Estimates from a network trained on simulations for known or invented materials (not first-principles results)

Sr3Sc2GaO9 in P-3m1, No. 164
functional: ML-r2SCAN+U
Drude plasma energy ħΩ_p: 1.49 eV

Au5Zn5Al2 in R-3m, No. 166
functional: ML-r²SCAN
Drude plasma energy ħΩ_p: 6.59 eV

Li3LaCo2Si3 in Fmmm, No. 69
functional: ML-r²SCAN
Drude plasma energy ħΩ_p: 2.72 eV

Ba2Zn3SnGe4 in P-4m2, No. 115
functional: ML-r²SCAN
Drude plasma energy ħΩ_p: 4.96 eV

Cu12Ga3Al in P4/mmm
functional: ML-r²SCAN
Drude plasma energy ħΩ_p: 8.37 eV

Pd5Au2Al in I4/mmm, No. 139
functional: ML-r²SCAN
Drude plasma energy ħΩ_p: 4.56 eV

LaMg2AsTe in I4mm, No. 107
functional: ML-r²SCAN
Drude plasma energy ħΩ_p: 3.05 eV

La4Si2Sb in I-42d, No. 122
functional: ML-r²SCAN
Drude plasma energy ħΩ_p: 1.53 eV